a-Hf$_{0.62}$Na$_{0.26}$Zr$_{0.12}$O$_{1.61}$ by ML-r2SCAN+rVV10 (remark: a learned potential made the glass) -> energy of formation ΔE$_f$ -3.49 eV atom⁻¹
a-Co$_{0.57}$Au$_{0.39}$H$_{0.04}$ (ρ = 1.862 g/cm³) by ML-r2SCAN+rVV10 (remark: a learned potential made the glass) -> energy of formation ΔE$_f$ 0.18 eV atom⁻¹
amorphous Co$_{0.77}$B$_{0.13}$Zr$_{0.1}$ alloy by ML-r²SCAN (remark: a learned potential made the glass) -> energy of formation ΔE$_f$ -0.02 eV atom⁻¹
amorphous Co$_{0.4}$Fe$_{0.32}$Zr$_{0.28}$ alloy by ML-r²SCAN (remark: a learned potential made the glass) -> energy of formation ΔE$_f$ -0.04 eV atom⁻¹
amorphous aluminum magnesium zirconium oxynitride (Mg/(Al+Mg+Zr) = 0.14, Zr/(Al+Mg+Zr) = 0.05, N/(N+O) = 0.19) by ML-r2SCAN+rVV10 (remark: a learned potential made the glass) -> energy of formation ΔE$_f$ -2.82 eV atom⁻¹
amorphous silicon-carbon-nitrogen-hydrogen (69 at.% Si, 14 at.% C, 8 at.% N and 9 at.% H, ρ = 2.152 g/cm³) by ML-r2SCAN+rVV10 (remark: a learned potential made the glass) -> energy of formation ΔE$_f$ 0.13 eV atom⁻¹
amorphous Hf46Al28Bi26 oxide by ML-r2SCAN+rVV10 (remark: a learned potential made the glass) -> energy of formation ΔE$_f$ -3.01 eV atom⁻¹
a-Si$_{0.51}$Hf$_{0.49}$O$_2$ by ML-r2SCAN+rVV10 (remark: a learned potential made the glass) -> energy of formation ΔE$_f$ -3.29 eV atom⁻¹
a-Sb$_{0.36}$Ge$_{0.36}$Y$_{0.28}$ by ML-r2SCAN+rVV10 (remark: a learned potential made the glass) -> energy of formation ΔE$_f$ -0.37 eV atom⁻¹
amorphous Sb30Ge17As4Se49 by ML-r2SCAN+rVV10 (remark: a learned potential made the glass) -> energy of formation ΔE$_f$ -0.11 eV atom⁻¹
amorphous Fe$_{0.88}$B$_{0.1}$C$_{0.02}$ alloy by ML-r²SCAN (remark: a learned potential made the glass) -> energy of formation ΔE$_f$ 0.10 eV atom⁻¹
amorphous B90Fe10 oxide by ML-r2SCAN+rVV10 (remark: a learned potential made the glass) -> energy of formation ΔE$_f$ -2.53 eV atom⁻¹
amorphous Mo$_{0.62}$Ca$_{0.32}$Si$_{0.06}$ alloy by ML-r²SCAN (remark: a learned potential made the glass) -> energy of formation ΔE$_f$ 0.32 eV atom⁻¹
a-Zr$_{0.46}$Sn$_{0.19}$W$_{0.2}$Mg$_{0.15}$O$_{2.05}$ by ML-r2SCAN+rVV10 (remark: a learned potential made the glass) -> energy of formation ΔE$_f$ -2.86 eV atom⁻¹
amorphous Co87Zn13 by ML-r²SCAN (remark: a learned potential made the glass) -> energy of formation ΔE$_f$ 0.10 eV atom⁻¹
a-Zn$_{0.43}$Te$_{0.36}$Ga$_{0.21}$O$_{1.47}$ by ML-r2SCAN+rVV10 (remark: a learned potential made the glass) -> energy of formation ΔE$_f$ -1.53 eV atom⁻¹
amorphous Ag oxynitride with 27% N by ML-r2SCAN+rVV10 (remark: a learned potential made the glass) -> energy of formation ΔE$_f$ -0.12 eV atom⁻¹
amorphous Ca77Zr16Fe7 by ML-r²SCAN (remark: a learned potential made the glass) -> energy of formation ΔE$_f$ 0.16 eV atom⁻¹
amorphous silicon magnesium oxynitride (Mg/(Si+Mg) = 0.18, N/(N+O) = 0.5) by ML-r2SCAN+rVV10 (remark: a learned potential made the glass) -> energy of formation ΔE$_f$ -1.96 eV atom⁻¹
a-C$_{0.64}$Si$_{0.18}$O$_{0.18}$ (ρ = 2.204 g/cm³) by ML-r2SCAN+rVV10 (remark: a learned potential made the glass) -> energy of formation ΔE$_f$ -0.24 eV atom⁻¹
a-In$_{0.69}$Zn$_{0.16}$Si$_{0.15}$O$_{1.5}$ by ML-r2SCAN+rVV10 (remark: a learned potential made the glass) -> energy of formation ΔE$_f$ -1.96 eV atom⁻¹
amorphous Co48P30Sr22 oxynitride with 42% N by ML-r2SCAN+rVV10 (remark: a learned potential made the glass) -> energy of formation ΔE$_f$ -1.75 eV atom⁻¹
a-W$_{0.65}$N$_{0.25}$Y$_{0.1}$ (ρ = 2.881 g/cm³) by ML-r2SCAN+rVV10 (remark: a learned potential made the glass) -> energy of formation ΔE$_f$ 0.12 eV atom⁻¹
amorphous Si89Sc11 oxynitride with 57% N by ML-r2SCAN+rVV10 (remark: a learned potential made the glass) -> energy of formation ΔE$_f$ -1.89 eV atom⁻¹
a-Si$_{0.76}$La$_{0.18}$B$_{0.06}$O$_{1.88}$ by ML-r2SCAN+rVV10 (remark: a learned potential made the glass) -> energy of formation ΔE$_f$ -3.09 eV atom⁻¹
a-Zr$_{0.85}$N$_{0.15}$ (ρ = 2.591 g/cm³) by ML-r2SCAN+rVV10 (remark: a learned potential made the glass) -> energy of formation ΔE$_f$ -0.35 eV atom⁻¹
a-Ta$_{0.72}$Bi$_{0.14}$Si$_{0.14}$O$_{2.29}$ by ML-r2SCAN+rVV10 (remark: a learned potential made the glass) -> energy of formation ΔE$_f$ -2.85 eV atom⁻¹
a-Ti$_{0.58}$La$_{0.22}$Bi$_{0.2}$O$_{1.79}$ by ML-r2SCAN+rVV10 (remark: a learned potential made the glass) -> energy of formation ΔE$_f$ -3.11 eV atom⁻¹
a-Ta$_{0.81}$Ga$_{0.13}$Hf$_{0.06}$O$_{2.34}$ by ML-r2SCAN+rVV10 (remark: a learned potential made the glass) -> energy of formation ΔE$_f$ -2.96 eV atom⁻¹
a-Nb$_{0.44}$Te$_{0.35}$Ti$_{0.21}$O$_{2.22}$ by ML-r2SCAN+rVV10 (remark: a learned potential made the glass) -> energy of formation ΔE$_f$ -2.36 eV atom⁻¹
a-Zn$_{0.81}$Ge$_{0.13}$Al$_{0.06}$O$_{1.16}$ by ML-r2SCAN+rVV10 (remark: a learned potential made the glass) -> energy of formation ΔE$_f$ -1.71 eV atom⁻¹
amorphous Fe86Ta8La6 oxide by ML-r2SCAN+rVV10 (remark: a learned potential made the glass) -> energy of formation ΔE$_f$ -2.29 eV atom⁻¹